These calculated values have been blurred a little, so none is exact.

We report the approximate r²SCAN upper limit of the migration energy for three-dimensional diffusion for S migration by the vacancy mechanism in SnO2 (P42/mnm, rutile, on O's site, paired with a vacancy of O, charge +2) as 2.28 eV.
Note that the approximate r²SCAN+rVV10 with HSE06 band edges hole injection barrier for Pnma TiSi(210) on Ia-3 Sc2O3(100) (remark: this method failed a lab check: a barrier's change between two metals on one substrate) is about 4.02 eV.
Based on approximate HSE06, the E_b (neutral pair from neutral constituents, energy released on pairing) for Li_Ga–Zr_Ga in beta-gallium sesquioxide (C2/m) is estimated at about 3.8 eV.
Next is Nb-vacancy-assisted migration of Nb-site Zn in columbium, where approximate r²SCAN puts the E_b(sol–vac) (attraction positive) at 0.35 eV.
For the hole injection barrier of a NbB2/β-Ga2O3(-201) Schottky junction (remark: this method failed its lab check), approximate r²SCAN with HSE06 band edges yields about 4.58 eV.
Density functional theory with approximate r²SCAN puts the E_seg per defect for a Σ3 (110) twist boundary in copper with sulfur replacing the host atom at the large-volume site at about -0.29 eV.
The table lists the approximate HSE06 metastable charge-state transition level (0/−) under the CBM for F_i–H_i in fluorite calcium difluoride as about 2.1 eV.
System: Ru in the Ag matrix (T = 450 K); functional: approximate r²SCAN; most negative segregation energy: 0.18 eV.
The approximate HSE06 functional places the E_b (neutral pair from neutral constituents, energy released on pairing) for Mg on Si's site next to Sn on Si's site in alpha-quartz SiO2 (P3221) (remark: the host may rearrange around Mg_Si–Sn_Si(0); the host may rearrange around Mg_Si(0)) at 1.4 eV.
Our approximate HSE06 estimate of the charge-state transition level (0/2−) under the CBM for Be_Al–Ge_Al in aluminium nitride is about 0.46 eV.
